Surrogate-model predictions

film of wurtzite CuI(10-10) on KO(111) by ML-predicted r²SCAN+rVV10 => work of separation 0.3 J m-2
AgMg(110)/V-terminated VB₂(0001) interface by ML-predicted r²SCAN+rVV10 (remark: this method has passed no lab check, and failed one on pairs that react) => work of separation 3.23 J m-2
film of SrPd₅(10-10) on FeBO₃(10-11) by ML-predicted r²SCAN+rVV10 (remark: this method failed a lab check: work of separation) => work of separation 2 J m-2
film of PdTe(10-11) on Rb₂HgO₂(001) by ML-predicted r²SCAN+rVV10 (remark: this method failed a lab check: work of separation) => work of separation 0.3 J m-2
film of PtAl(111) on Hf₃Al₃C₅(0001) by ML-predicted r²SCAN+rVV10 => work of separation 3.61 J m-2
film of NbSi₂(0001) on Bi₂Te₂Se(0001) by ML-predicted r²SCAN+rVV10 (remark: this method failed a lab check: work of separation) => work of separation 0.9 J m-2
film of FeRh(100) on PdGe(011) by ML-predicted r²SCAN+rVV10 => work of separation 2.95 J m-2
film of ScPt(111) on Ge(100) by ML-predicted r²SCAN+rVV10 (remark: this method failed a lab check: work of separation) => work of separation 2.35 J m-2